A fitted model's guesses for materials that may not exist (not simulated directly)

Within ML-r²SCAN, non-crystalline (SiO<sub>2</sub>)<sub>0.74</sub>(SrO)<sub>0.26</sub> (remark: a learned potential made the glass) is found to have an estimated bandgap energy with band tails included of 4.3 eV.